Surrogate-model predictions

Sc2O3 [Ia-3], migration of interstitial As, bixbyite, charge -1 | ML-predicted HSE06 | long-range migration barrier: 1.19 eV